Estimated by a model fitted to DFT

Task: estimate the ML-r2SCAN+rVV10 result for P-3m1 Mg3Sb2(10-11)/Immm Na2PtO2(001).
Answer: interfacial work of separation 0.91 J/m^2

Q: What does ML-r2SCAN+rVV10 give for P63/mmc V2AlC(0001) on P63/mmc Ti2GaN(0001)?
A: The interfacial work of separation is 5.56 J/m^2.

Q: What does ML-r2SCAN+rVV10 give for Fm-3m PtIn2(111)/P21/m ZrTe3(001)?
A: The interfacial work of separation is 0.8 J/m^2.

Task: estimate the ML-r2SCAN+rVV10 result for Cmcm Ta3N5(001) on I-42m Cu2HgGeS4(110).
Answer: interfacial work of separation 1.05 J/m^2

Task: estimate the ML-r2SCAN+rVV10 result for Fm-3m TiN(100)/Pm-3m VTc(111).
Answer: interfacial work of separation 3 J/m^2

Q: What does ML-r2SCAN+rVV10 give for Pm-3m RuAl(111)/Cmcm HfSi2(010)?
A: The interfacial work of separation is 5.81 J/m^2.

Task: estimate the ML-r2SCAN+rVV10 result for Pm-3m FeRh(100) on P63/mmc NiSb(10-10).
Answer: interfacial work of separation 2.76 J/m^2

Q: What does ML-r2SCAN+rVV10 give for Ibam Ti6Ge5(011)/I41md NbAs(101)?
A: The interfacial work of separation is 2.86 J/m^2.

Task: estimate the ML-r2SCAN+rVV10 result for P-3m1 SrZn2As2(0001)/P42/nmc HfO2(100).
Answer: interfacial work of separation 1.22 J/m^2

Q: What does ML-r2SCAN+rVV10 give for F-43m ZnSe(100)/Fm-3m LiBr(100)?
A: The interfacial work of separation is 0.49 J/m^2.

Q: What does ML-r2SCAN+rVV10 give for P21/m Pt6Si5(001)/R-3 ScCl3(0001) (remark: this method failed a lab check: work of separation)?
A: The interfacial work of separation is 0.33 J/m^2.

Q: What does ML-r2SCAN+rVV10 give for P6222 TaGe2(10-10)/Pm-3n Mo3Si(110)?
A: The interfacial work of separation is 4.93 J/m^2.